Compound, Functional, Remark, Estimated band gap Eg including band-tail states [eV]
amorphous Ga94Y6 oxide, ML-DFT-HSE06, a learned potential made the glass, 4.15